Properties predicted by machine learning for real and hypothetical materials (not first-principles results).

ML-r2SCAN+rVV10 run on NiGeSe3 (C2/m), for T = 300 K finished: τ_median of heat-conducting phonons = 14 ps